Surrogate-model predictions

With estimated r²SCAN+rVV10, we obtain for Hf3Ge2(100) on a trigonal silica(10-10) substrate (remark: this method failed a lab check: work of separation) a work of separation W_sep of 3.02 J m⁻².
Calculations on ZrRu(110) on a trinickel phosphide (100) substrate with estimated r²SCAN+rVV10 yield a work of separation W_sep of 3.93 J m⁻².
Calculations on dimolybdenum carbide (101) on an Y3Ge5(010) substrate with estimated r²SCAN+rVV10 yield a work of separation W_sep of 3.2 J m⁻².
With estimated r²SCAN+rVV10, we obtain for lanthanum monotelluride (100) on a CuPN2(101) substrate (remark: this method failed a lab check: work of separation) a work of separation W_sep of 3.02 J m⁻².
Calculations on TiRu(100) on a t-ZrO2(100) substrate with estimated r²SCAN+rVV10 (remark: this method failed a lab check: work of separation) yield a work of separation W_sep of 2.27 J m⁻².
Calculations on Fd-3m ZrW2(100) on Fm-3m Al(110) with estimated r²SCAN+rVV10 yield a work of separation W_sep of 4.44 J m⁻².
With estimated r²SCAN+rVV10, we obtain for LaRh2(110) on a hexagonal gallium nitride (11-20) substrate (remark: this method failed a lab check: work of separation) a work of separation W_sep of 2.26 J m⁻².
With estimated r²SCAN+rVV10, we obtain for tantalum(110) on a Ba2PdF6(100) substrate (remark: this method failed a lab check: work of separation) a work of separation W_sep of 1.7 J m⁻².
Calculations on niobium tetratelluride (100) on an osmium(0001) substrate with estimated r²SCAN+rVV10 yield a work of separation W_sep of 1.67 J m⁻².
Calculations on platinum silicide (011) on a barium trisulfide (101) substrate with estimated r²SCAN+rVV10 (remark: this method failed a lab check: work of separation) yield a work of separation W_sep of 1.09 J m⁻².
Calculations on Cmcm CsCuO(100) on Pnma LaYO3(001) with estimated r²SCAN+rVV10 yield a work of separation W_sep of 0.78 J m⁻².
Calculations on MgPd(100) on a BaMoO3(100) substrate with estimated r²SCAN+rVV10 yield a work of separation W_sep of 1.7 J m⁻².
With estimated r²SCAN+rVV10, we obtain for cobalt digermanide (201) on a Pd3B(001) substrate a work of separation W_sep of 2.68 J m⁻².
Calculations on nickel disilicide (110) on a MgSe2(100) substrate with estimated r²SCAN+rVV10 (remark: this method failed a lab check: work of separation) yield a work of separation W_sep of 0.75 J m⁻².
Calculations on zirconium monogermanide (001) on an Ag2BaGeS4(110) substrate with estimated r²SCAN+rVV10 (remark: this method failed a lab check: work of separation) yield a work of separation W_sep of 1.35 J m⁻².
With estimated r²SCAN+rVV10, we obtain for P4/mmm FePd(001) on Pnma YScO3(001) (remark: this method failed a lab check: work of separation) a work of separation W_sep of 2.17 J m⁻².
Calculations on Fm-3m Rh(100) on Pm-3m TbZn(110) with estimated r²SCAN+rVV10 yield a work of separation W_sep of 4.47 J m⁻².
With estimated r²SCAN+rVV10, we obtain for Pmmn Cu3Sn(100) on Pnma PtSi(100) a work of separation W_sep of 2.47 J m⁻².
With estimated r²SCAN+rVV10, we obtain for copper scandium oxide (11-20) on a Sr3Sn2O7(100) substrate a work of separation W_sep of 1.57 J m⁻².
Calculations on Sb2Te(0001) on a Ti2AlN(0001) substrate with estimated r²SCAN+rVV10 yield a work of separation W_sep of 2.56 J m⁻².
With estimated r²SCAN+rVV10, we obtain for niobium-tin(110) on a magnesium hydride (100) substrate (remark: this method failed a lab check: work of separation) a work of separation W_sep of 2.59 J m⁻².
Calculations on P42/mnm GeO2(110) on Fm-3m PbS(100) with estimated r²SCAN+rVV10 yield a work of separation W_sep of 0.49 J m⁻².
With estimated r²SCAN+rVV10, we obtain for I4/mmm NbGa3(001) on P6422 TaSi2(10-10) a work of separation W_sep of 3.11 J m⁻².
With estimated r²SCAN+rVV10, we obtain for molybdenum diselenide (0001) on a calcium bromide (010) substrate a work of separation W_sep of 0.17 J m⁻².
Calculations on polar orthorhombic zirconia(100) on a hexagonal cadmium selenide (11-20) substrate with estimated r²SCAN+rVV10 yield a work of separation W_sep of 0.49 J m⁻².
With estimated r²SCAN+rVV10, we obtain for indium niobate (110) on a lead selenide (110) substrate a work of separation W_sep of 0.71 J m⁻².
With estimated r²SCAN+rVV10, we obtain for titanium carbide (100) on a lithium iodide (100) substrate (remark: this method failed a lab check: work of separation) a work of separation W_sep of 0.32 J m⁻².
Calculations on P4/mmm CoPt(100) on P63/mmc AlTi4N3(0001) with estimated r²SCAN+rVV10 yield a work of separation W_sep of 5.74 J m⁻².
Calculations on I4/mmm In(110) on Fd-3m LaRh2(111) with estimated r²SCAN+rVV10 yield a work of separation W_sep of 2.63 J m⁻².
Calculations on I4/m Ga2Te5(100) on P-3m1 AgScSe2(10-10) with estimated r²SCAN+rVV10 yield a work of separation W_sep of 0.29 J m⁻².
With estimated r²SCAN+rVV10, we obtain for holmium monosulfide (100) on a dititanium carbide (100) substrate a work of separation W_sep of 1.8 J m⁻².
Calculations on Nb3Si(110) on a pentatantalum trisilicide (110) substrate with estimated r²SCAN+rVV10 yield a work of separation W_sep of 4.87 J m⁻².